Machine-learning estimates, not calculations

At the estimated r2SCAN+rVV10 level, P63/mmc erbium(0001) grown on Im-3m sodium(110) shows a work of separation (WoS) of 1.05 J m⁻².
According to estimated r2SCAN+rVV10, P4/nmm lanthanum oxychloride (001) grown on P4/nmm praseodymium oxyiodide (001) has a work of separation (WoS) of 0.38 J m⁻².
According to estimated r2SCAN+rVV10, I4/mcm Co2B(211) on P63/mmc Ti2AlN(0001) has a work of separation (WoS) of 5.63 J m⁻².
According to estimated r2SCAN+rVV10, Pm-3m SmRh(110) grown on Fm-3m vanadium nitride (100) has a work of separation (WoS) of 2.46 J m⁻².
At the estimated r2SCAN+rVV10 level, Pm-3m TmAu(100) grown on Pbcn ditungsten carbide (010) shows a work of separation (WoS) of 3.98 J m⁻².
According to estimated r2SCAN+rVV10, Pm-3m ScAl3(100) on Fm-3m LaSe(100) has a work of separation (WoS) of 1.3 J m⁻².
According to estimated r2SCAN+rVV10, Cc dicopper tin trisulfide (010) grown on R-3m strontium cyanamide (01-12) has a work of separation (WoS) of 1.01 J m⁻².
At the estimated r2SCAN+rVV10 level, Fd-3m LuRh2(100) grown on Fm-3m palladium(100) shows a work of separation (WoS) of 4.17 J m⁻².